Calculated results with some random noise added

The Li_Ga-Zn_Ga pair in monoclinic Ga2O3 was studied in approximate HSE06, where its binding energy of the 0 complex equals 1.29 eV. O occupying one C site next to the Si vacancy in 3C-SiC was studied in approximate HSE06 (remark: v_Si can rearrange into a lower defect), where its energy gain upon O_C(0) + v_Si(-1) → O_C–v_Si(-1) equals 4.49 eV. Interstitial H beside a W atom occupying a Hf site in monoclinic HfO2 was studied in approximate HSE06, where its fixed-charge binding energy for W_Hf(+1) + H_i(-1) → W_Hf–H_i(0) equals 1.26 eV. Within approximate HSE06, a vacant Si site directly beside a single Ti atom replacing Hf in hafnon (HfSiO4) (remark: the host may rearrange around Ti_Hf–v_Si(-5); Ti_Hf–v_Si(-5) may not be converged; Ti_Hf–v_Si can rearrange into a lower defect; v_Si(-4) may not be converged; v_Si can rearrange into a lower defect) is found to have a complex binding energy for total charge -5 of -1.21 eV. Within approximate HSE06, C on O's site next to interstitial H in α-Al2O3 (remark: C_O–H_i(+5) may not be converged; the host may rearrange around C_O–H_i(+5); C_O(+4) may not be converged) is found to have an energy gain upon C_O(+4) + H_i(+1) → C_O–H_i(+5) of -1.11 eV. Within approximate HSE06, As substituting for Si next to interstitial N in diamond cubic Si is found to have an energy lowering upon pairing, As_Si(+1) + N_i(+1) → As_Si–N_i(+2) of 0.08 eV. Within approximate HSE06, the nearest-neighbour configuration of a vacant In site and the Mg_In substitutional defect in ZB InP (remark: Mg_In–v_In can rearrange into a lower defect; v_In can rearrange into a lower defect) is found to have a binding energy at E_F = the conduction band's bottom of -0.3 eV. The F interstitial as a nearest neighbour of Cd on the Ga sublattice in wurtzite GaN was studied in approximate HSE06 (remark: Cd_Ga–F_i can rearrange into a lower defect; F_i can rearrange into a lower defect), where its binding energy associated with Cd_Ga(-1) + F_i(+1) → Cd_Ga–F_i(0) equals 0.78 eV. Within approximate HSE06, La at a site normally held by Hf in the first coordination shell of F occupying one O site in HfZrO4 [Pc] (an ordered alloy) is found to have a complex binding energy for total charge -1 of 0.37 eV. An O vacancy beside a Hf atom occupying a Si site in alpha-quartz SiO2 was studied in approximate HSE06, where its binding energy when E_F lies at the conduction band's bottom equals 0.65 eV. Within approximate HSE06, a nearest-neighbor pair of a H_i interstitial and a C_N substitution in β-Si3N4 is found to have a complex binding energy for total charge -2 of -0.49 eV. Substitutional Si on the Al site and one Si atom in place of a host Al atom on neighbouring sites in 2H-AlN was studied in approximate HSE06, where its binding energy (positive if they attract) (Fermi level at mid-gap) equals -0.42 eV. A vacancy of Al next to a vacancy of As in zinc-blende AlAs was studied in approximate HSE06 (remark: v_Al can rearrange into a lower defect), where its complex binding energy for total charge +2 equals 2.26 eV. A S_Ge substitution next to substitutional silicon on the germanium sublattice in diamond-cubic Ge [Fd-3m] was studied in approximate HSE06, where its binding energy (attraction positive) for S_Ge(0) + Si_Ge(0) → S_Ge–Si_Ge(0) equals 0.22 eV. The first-neighbour pair formed by one Ga atom in place of a host Ti atom and Al at a site normally held by Ti in rutile TiO2 was studied in approximate HSE06 (remark: sensitive to the host's soft mode; the host may rearrange around Al_Ti–Ga_Ti(+1)), where its pair binding energy (Al_Ti(+1) + Ga_Ti(0) → Al_Ti–Ga_Ti(+1)) equals 0.47 eV. A fluorine atom occupying an oxygen site paired with a beryllium vacancy in wurtzite BeO was studied in approximate HSE06, where its binding energy (positive if they attract) (F_O(+1) + v_Be(+1) → F_O–v_Be(+2)) equals 0.13 eV.